{"compound": "SrCu3Ir4O12", "space_group": "Im-3", "method": "ML-r2SCAN", "daylight through a 10 nm film [%]": 61.0}
{"compound": "AlGeTe4", "space_group": "P2/m", "method": "ML-r2SCAN+rVV10", "daylight through a 10 nm film [%]": 37.4}
{"compound": "Pd2HfSn", "space_group": "P6_3/mmc", "method": "ML-r2SCAN", "daylight through a 10 nm film [%]": 30.1}
{"compound": "BaZrFeIr3Pt", "space_group": "P3m1", "method": "ML-r2SCAN", "daylight through a 10 nm film [%]": 20.5}
{"compound": "SrCaGaPb", "space_group": "Amm2", "method": "ML-r2SCAN", "daylight through a 10 nm film [%]": 26.2}
{"compound": "Sc4Ir2RuTe", "space_group": "R-3m", "method": "ML-r2SCAN", "daylight through a 10 nm film [%]": 38.8}
{"compound": "BaAg3", "space_group": "Pnma", "method": "ML-r2SCAN", "daylight through a 10 nm film [%]": 40.4}
{"compound": "V6CTe2", "space_group": "C2/m", "method": "ML-r2SCAN", "daylight through a 10 nm film [%]": 20.0}
{"compound": "Mn3ZnSn3As2", "space_group": "P-6m2", "method": "ML-r2SCAN", "daylight through a 10 nm film [%]": 19.4}
{"compound": "Al5Fe9Co2Sb", "space_group": "I4/mmm", "method": "ML-r2SCAN", "daylight through a 10 nm film [%]": 26.7}
{"compound": "Hf3BBi2", "space_group": "Immm", "method": "ML-r2SCAN+rVV10", "daylight through a 10 nm film [%]": 25.4}
{"compound": "MgIr3P2", "space_group": "C2/m", "method": "ML-r2SCAN", "daylight through a 10 nm film [%]": 25.0}
{"compound": "Ta4Mn2Nb6Ni3Se30", "space_group": "C2/m", "method": "ML-r2SCAN+rVV10", "daylight through a 10 nm film [%]": 40.9}
{"compound": "CaPt2Ge3", "space_group": "C2/m", "method": "ML-r2SCAN", "daylight through a 10 nm film [%]": 26.0}
{"compound": "NbInSn", "space_group": "Ama2", "method": "ML-r2SCAN", "daylight through a 10 nm film [%]": 20.5}
{"compound": "Sr7Ni3", "space_group": "P6_3mc", "method": "ML-r2SCAN", "daylight through a 10 nm film [%]": 37.8}
{"compound": "Na3GaGe10Pt4Au3", "space_group": "R-3m", "method": "ML-r2SCAN", "daylight through a 10 nm film [%]": 23.5}
{"compound": "Ag7Zn2In2", "space_group": "Imm2", "method": "ML-r2SCAN", "daylight through a 10 nm film [%]": 25.4}
{"compound": "Mg5Cu4Sn", "space_group": "P4/mmm", "method": "ML-r2SCAN", "daylight through a 10 nm film [%]": 22.3}
{"compound": "MnAuHg", "space_group": "I4mm", "method": "ML-r2SCAN", "daylight through a 10 nm film [%]": 29.9}
{"compound": "Pr3ScAg2Bi6F", "space_group": "P4mm", "method": "ML-r2SCAN+rVV10", "daylight through a 10 nm film [%]": 22.5}
{"compound": "LuZr", "space_group": "P-6m2", "method": "ML-r2SCAN", "daylight through a 10 nm film [%]": 18.7}
{"compound": "Cs2AgSn4Au14", "space_group": "P6_3mc", "method": "ML-r2SCAN", "daylight through a 10 nm film [%]": 28.9}
{"compound": "PtSn5", "space_group": "I4/mcm", "method": "ML-r2SCAN", "daylight through a 10 nm film [%]": 12.4}